Estimates, from a fitted model

niobium cobalt ruthenium antimonide (Nb$_{0.8}$Co$_{0.85}$Ru$_{0.15}$Sb); ML-estimated lattice thermal conductivity; 2.98 W/(m K)
For comparison, NaSi2Pd2 has an ML-estimated lattice thermal conductivity κ_L of 4.11 W/(m K).